Estimates from a network trained on simulations for real and hypothetical materials:

Q: What does an ML model of the study of a defect (r2SCAN, against HSE06's band edges, with one trapped carrier's self-interaction removed) give for La at the Ca position in rhombohedral Ca2YBiO6 (space group R-3) (remark: further charges may be stable)?
A: The defect's formation energy in mid-gap, under the growth that favours it is -0.2 eV.

Q: What does ML-r2SCAN with HSE06 band edges give for O at the N position in hexagonal Be2B3N7 (space group P-62m) (at the defect's most favorable μ limit) (remark: further charges may be stable)?
A: The formation energy with Fermi level in mid gap is 1.7 eV.

Task: estimate the ML-r2SCAN with HSE06 band edges result for Cu vacancy in KCuPtS3 (space group P63/mcm) (in the growth that favours it most) (remark: further charges may be stable).
Answer: formation energy with Fermi level in mid gap 0.4 eV

Task: estimate the ML-r2SCAN with HSE06 band edges result for Sb at the Sn position in orthorhombic TiSn7O16 (space group Immm) (at the defect's most favorable μ limit) (remark: further charges may be stable).
Answer: formation energy with Fermi level in mid gap -1.3 eV

Task: estimate the ML-r2SCAN with HSE06 band edges result for Mn at the Zn position in monoclinic ordered Mg0.125Zn0.875O (space group Cm) (at the defect's most favorable μ limit) (remark: further charges may be stable).
Answer: formation energy with Fermi level in mid gap -0.1 eV

Q: What does ML-r2SCAN with HSE06 band edges give for interstitial H in ZnSnAsP (space group I212121) (in the growth that favours it most) (remark: further charges may be stable)?
A: The formation energy with Fermi level in mid gap is 1.5 eV.

Task: estimate the ML-r2SCAN with HSE06 band edges result for O vacancy in Cs3AlGe2O7 (space group C2/c) (in the growth that favours it most) (remark: further charges may be stable).
Answer: formation energy with Fermi level in mid gap 0.6 eV

Task: estimate the ML-r2SCAN with HSE06 band edges result for Er vacancy in NaErO2 (space group R-3m) (in the growth that favours it most) (remark: further charges may be stable).
Answer: formation energy with Fermi level in mid gap 0.8 eV

Q: What does ML-r2SCAN+rVV10 with HSE06 band edges give for O on As's site in SrLaAsSe (space group R3m) (in the growth that favours it most) (remark: further charges may be stable)?
A: The formation energy with Fermi level in mid gap is 0.0 eV.

Task: estimate the ML model of the study of a defect (r2SCAN, against HSE06's band edges, with one trapped carrier's self-interaction removed) result for Te at the O position in rhombohedral Cu7GaSc6O14 (space group R-3) (remark: further charges may be stable).
Answer: defect's formation energy in mid-gap, under the growth that favours it 4.7 eV

Task: estimate the ML-r2SCAN with HSE06 band edges result for a native Ga interstitial in orthorhombic Ca2Ga2Se2S3 (space group Pbca) (at the defect's most favorable μ limit) (remark: further charges may be stable).
Answer: formation energy with Fermi level in mid gap 1.8 eV

Task: estimate the ML model of the study of a defect (r2SCAN, against HSE06's band edges) result for Zn on Sc's site in YSc5N6 (space group C2/m) (remark: further charges may be stable).
Answer: defect's formation energy in mid-gap, under the growth that favours it 2.2 eV

Q: What does ML-r2SCAN+rVV10 with HSE06 band edges give for W on Nb's site in Au3NbTe4 (space group P-43m) (in the growth that favours it most) (remark: further charges may be stable)?
A: The formation energy with Fermi level in mid gap is 1.6 eV.

Task: estimate the ML-r2SCAN with HSE06 band edges result for a native O interstitial in orthorhombic Ca5Ga6O14 (space group Cmc2_1) (at the defect's most favorable μ limit) (remark: further charges may be stable).
Answer: formation energy with Fermi level in mid gap 2.1 eV

Task: estimate the ML model of the study of a defect (r2SCAN+rVV10, against HSE06's band edges) result for F on Te's site in Cs10TiSi4Te5 (space group C2/m) (remark: further charges may be stable).
Answer: defect's formation energy in mid-gap, under the growth that favours it 1.2 eV

Q: What does ML-r2SCAN with HSE06 band edges give for Al at the Si position in trigonal Cu2SiS3 (space group P3_1) (at the defect's most favorable μ limit) (remark: further charges may be stable)?
A: The formation energy with Fermi level in mid gap is -0.1 eV.